{"compound": "defect chalcopyrite magnesium gallium selenide", "method": "ML-r²SCAN+rVV10 and r²SCAN", "largest effective e31 of a substrate-clamped film [C/m2]": 0.18}
{"compound": "BaZnF₄ (barium zinc fluoride)", "space_group": "Cmc2₁", "method": "ML-r²SCAN+U and HSE06", "largest effective e31 of a substrate-clamped film [C/m2]": 0.8}
{"compound": "Cd₄SSe₂Te", "space_group": "I-42m", "method": "ML-r²SCAN+rVV10 and r²SCAN", "largest effective e31 of a substrate-clamped film [C/m2]": 0.22}
{"compound": "BiO₃Sn", "space_group": "R3", "method": "ML-r²SCAN", "largest effective e31 of a substrate-clamped film [C/m2]": 4}
{"compound": "Fr2ZnIn2Se5", "space_group": "Cm", "method": "ML-r²SCAN", "largest effective e31 of a substrate-clamped film [C/m2]": 0.21}
{"compound": "Ga₂STe₃Zn", "space_group": "P1", "method": "ML-r²SCAN+rVV10 and r²SCAN", "largest effective e31 of a substrate-clamped film [C/m2]": 0.11}
{"compound": "C3H5N5O3Mn", "space_group": "Cc", "method": "ML-r²SCAN+rVV10 and r²SCAN", "largest effective e31 of a substrate-clamped film [C/m2]": 0.22}
{"compound": "Na2ZnSi2O6", "space_group": "Fdd2", "method": "ML-r²SCAN", "largest effective e31 of a substrate-clamped film [C/m2]": 0.6}
{"compound": "ordered Ba₀.₇₅Ca₀.₂₅Te₃", "space_group": "P-42₁m", "method": "ML-r²SCAN+rVV10 and r²SCAN", "largest effective e31 of a substrate-clamped film [C/m2]": 0.09}
{"compound": "Ag₂BaF₂MgSe₂", "space_group": "P4mm", "method": "ML-r²SCAN", "largest effective e31 of a substrate-clamped film [C/m2]": 0.28}
{"compound": "Nd2SeO6", "space_group": "P212121", "method": "ML-r²SCAN", "largest effective e31 of a substrate-clamped film [C/m2]": 0.4}
{"compound": "HgK₄Si₂Te₇", "space_group": "Cc", "method": "ML-r²SCAN", "largest effective e31 of a substrate-clamped film [C/m2]": 0.23}
{"compound": "ClKO₆Sn", "space_group": "P6₃22", "method": "ML-r²SCAN", "largest effective e31 of a substrate-clamped film [C/m2]": 0.05}
{"compound": "Li₇Te₁₀", "space_group": "R32", "method": "ML-r²SCAN+rVV10 and r²SCAN", "largest effective e31 of a substrate-clamped film [C/m2]": 0.21}
{"compound": "Ge₂La₆S₁₄Ti", "space_group": "P3", "method": "ML-r²SCAN", "largest effective e31 of a substrate-clamped film [C/m2]": 0.8}
{"compound": "Nd₂O₆Te", "space_group": "P2₁2₁2₁", "method": "ML-r²SCAN", "largest effective e31 of a substrate-clamped film [C/m2]": 0.35}